{"compound": "FrCu7Mo5Pb3", "space_group": "C2", "system": "(51-1) surface plane", "method": "ML-r²SCAN", "surface formation energy [J/m²]": 0.63}